Estimates, from a fitted model

For each compound: ML-estimated volume per atom [Å³ per atom]; ML-estimated linear thermal expansion coefficient [10⁻⁶/K]; ML-estimated Young's modulus [GPa]; ML-estimated thermal conductivity [W/(m K)]
C3H9BrSn: 12.67 30.5 11.2 1.9
P21/c Na3P2RhO8: 11.80 18.4 86 2.3
Al9LaSi4: 18.73 13.9 109 26
CrH6SeO7: 9.67 22.1 46.5 1.7
MnCo0.98Eu0.02P2S7: 20.8 13.4 44.1 2.7
Ga2Rb3P3Se12: 29.5 23.3 25.3 0.8
Fm-3m Ni0.1Zn0.9O: 11.08 8.8 140 7.2
PtHgCs2Br6: 34.2 33.9 22.0 0.37
Tl2Ca2O5: 14.14 12.1 118 2.6
ReK5N4: 21.2 28.7 34.5 2.2
Rb2Ta2Sb7HO24: 14.27 6.9 141 3.0
AlSeCl: 26.4 21.3 23.2 2.5
PdRb2Br2Cl2O4: 23.8 39.1 17.2 0.8
Ag1.17Na1.83TeIO4: 17.99 23.9 39.9 0.74
C3CuH3N3OS3: 14.32 20.5 19.5 2.4
SrAs2(HS2)4: 20.3 20.0 26.3 1.2
GeRh2O5: 10.76 6.9 197 9
Pt2PbMg2: 19.36 13.9 99 40
Na2Ni: 25.9 39.3 19.1 54
Ga2Sc6Ba7O19: 15.19 10.3 152 1.9
LaAlBaO4: 14.99 10.6 141 2.1
W4Pb2Mn2ZrO18: 13.01 8.1 115 1.4
CoAl9Ce2Si2: 18.03 13.5 143 13
K2ScPMoO8: 15.39 16.0 64 1.8